Estimates from a network trained on simulations for real and hypothetical materials

Formula	Space group	Theory	High-frequency dielectric constant ε$_∞$
NaNpTeSe	#160	ML-r2SCAN and r2SCAN+rVV10	6.99
MnGaFeO$_4$	#13	ML-PBEsol+U	5.81